ML-HSE06 gives CaZrV2O8 (C2/m) an electronic polarizability α_e of 19.4 Å³ per formula unit.

ML-r2SCAN gives Gd2SiO4(CO3) (P-1) an electronic polarizability α_e of 14.0 Å³ per formula unit.

ML-r2SCAN and r2SCAN+rVV10 gives RbAgCl2 (Cmcm) an electronic polarizability α_e of 10.8 Å³ per formula unit.

ML-r2SCAN gives CuPO3 (Pma2) an electronic polarizability α_e of 6.21 Å³ per formula unit.

ML-r2SCAN+U and HSE06 gives Sr12Al5Sb3O27 (R-3m) an electronic polarizability α_e of 58.4 Å³ per formula unit.

ML-r2SCAN and r2SCAN+rVV10 gives Nb2O5 (niobium pentoxide) (C2/m) an electronic polarizability α_e of 13.3 Å³ per formula unit.

ML-HSE06 predicts that Na4Zn(NH2)6 (C222_1) has an electronic polarizability α_e of 17.2 Å³ per formula unit.

ML-HSE06 predicts that AgP3O8 (C2/m) has an electronic polarizability α_e of 12.9 Å³ per formula unit.

ML-r2SCAN gives Sc2(HTaO3)3 (P6_3/m) an electronic polarizability α_e of 25.2 Å³ per formula unit.

ML-r2SCAN and r2SCAN+rVV10 gives TlNbSeBr4 (C2) an electronic polarizability α_e of 31.2 Å³ per formula unit.

ML-HSE06 gives Zn2SnGeN4 (Pmn2_1) an electronic polarizability α_e of 14.6 Å³ per formula unit.

ML-r2SCAN and r2SCAN+rVV10 predicts that Hg2ZnTeSe2 (Cmc2_1) has an electronic polarizability α_e of 30.2 Å³ per formula unit.

ML-HSE06 predicts that BaAu2PbSeS3 (P1) has an electronic polarizability α_e of 34.3 Å³ per formula unit.

ML-HSE06 predicts that Ba3CuPtO6 (C2/c) has an electronic polarizability α_e of 22.2 Å³ per formula unit.

ML-HSE06 predicts that Fe2PoO5 (C2/c) has an electronic polarizability α_e of 14.5 Å³ per formula unit.

ML-HSE06 predicts that Ba3SrCaPd3F16 (P-1) has an electronic polarizability α_e of 29.7 Å³ per formula unit.

ML-HSE06 predicts that YSbO4 (P2/c) has an electronic polarizability α_e of 8.4 Å³ per formula unit.

ML-r2SCAN gives BaSiSO6 (P312) an electronic polarizability α_e of 10.6 Å³ per formula unit.

ML-HSE06 gives Gd3NiAlTe7 (P2_1) an electronic polarizability α_e of 66.1 Å³ per formula unit.

ML-HSE06 predicts that Sr4OS3 (Pmc21) has an electronic polarizability α_e of 24.2 Å³ per formula unit.

ML-HSE06 predicts that As2SO6 (P21212) has an electronic polarizability α_e of 12.4 Å³ per formula unit.

ML-r2SCAN and r2SCAN+rVV10 gives Tl2Hg2PdCl8 (C2/m) an electronic polarizability α_e of 41.5 Å³ per formula unit.

ML-HSE06 predicts that Ba2Ra3CaF18 (P-1) has an electronic polarizability α_e of 32.1 Å³ per formula unit.

ML-r2SCAN and r2SCAN+rVV10 predicts that AlPSe2S2 (P1) has an electronic polarizability α_e of 20.4 Å³ per formula unit.

ML-r2SCAN+U and HSE06 gives Sr4MnTcO8 (Cmmm) an electronic polarizability α_e of 26.1 Å³ per formula unit.

ML-r2SCAN+U+rVV10 and HSE06 predicts that VF2 (vanadium(II) fluoride) (C2/m) has an electronic polarizability α_e of 3.11 Å³ per formula unit.

ML-r2SCAN gives C3H7NO7Zn (P2_12_12_1) an electronic polarizability α_e of 13.9 Å³ per formula unit.

ML-HSE06 predicts that MnTeO3 (P2/m) has an electronic polarizability α_e of 8.6 Å³ per formula unit.

ML-HSE06 gives Sr2CdCuFe2F14 (C2/c) an electronic polarizability α_e of 19.7 Å³ per formula unit.

ML-r2SCAN and HSE06 predicts that FeC4N6 (Pnnm) has an electronic polarizability α_e of 15.6 Å³ per formula unit.

ML-HSE06 gives Al2MgMnO6 (R3) an electronic polarizability α_e of 11.1 Å³ per formula unit.

ML-r2SCAN predicts that ScGaO3 (R3c) has an electronic polarizability α_e of 6.55 Å³ per formula unit.